Properties predicted by machine learning for known or invented materials (not calculations):

diamond(001) contacted by Nb4N5
functional: ML-r²SCAN
specific interfacial energy: 4.3 J/m^2

ErAs on Ge(001)
functional: ML-r²SCAN
specific interfacial energy: 0.9 J/m^2

aluminum nitride (10-10) contacted by YAg
functional: ML-r²SCAN
specific interfacial energy: 1.0 J/m^2

CdZnTe2(001) contacted by ruthenium aluminide
functional: ML-r²SCAN
specific interfacial energy: 1.0 J/m^2

gallium nitride (10-10) contacted by scandium antimonide
functional: ML-r²SCAN
specific interfacial energy: 0.4 J/m^2

zinc oxide (0001) contacted by Au3Zn
functional: ML-r²SCAN
specific interfacial energy: 0.7 J/m^2

gallium nitride (0001) contacted by MgPd
functional: ML-r²SCAN
specific interfacial energy: 1.5 J/m^2

InGaAs2(001) contacted by scandium phosphide
functional: ML-r²SCAN
specific interfacial energy: 0.6 J/m^2

indium phosphide (110) contacted by Ti3Pd5
functional: ML-r²SCAN
specific interfacial energy: 0.1 J/m^2

WSi2 on CdZnTe2(110)
functional: ML-r²SCAN
specific interfacial energy: 2.0 J/m^2

ScH2 on ZnO(000-1)
functional: ML-r²SCAN
specific interfacial energy: -5.2 J/m^2

indium phosphide (001) contacted by YGa2
functional: ML-r²SCAN
specific interfacial energy: -0.2 J/m^2

aluminum nitride (10-10) contacted by Y3Ge5
functional: ML-r²SCAN
specific interfacial energy: 1.4 J/m^2

cadmium telluride (001) contacted by niobium trialuminide
functional: ML-r²SCAN
specific interfacial energy: 1.3 J/m^2

InAlAs2(001) contacted by terbium
functional: ML-r²SCAN
specific interfacial energy: -3.0 J/m^2

TaIr on 4H-SiC(0001)
functional: ML-r²SCAN
specific interfacial energy: 1.3 J/m^2